Compound  Method  Remark  Estimated Tauc-plot optical bandgap [eV]
PbTiTaZrOx glass (Pb:Ti:Ta:Zr = 48:27:16:9)  ML-r²SCAN with HSE06's shift  a learned potential made the glass; this method failed a lab check  3.59
hafnium aluminum boron oxide glass (Al/(Hf+Al+B) = 0.09, B/(Hf+Al+B) = 0.05)  ML-r²SCAN with HSE06's shift  a learned potential made the glass; this method failed a lab check  5.53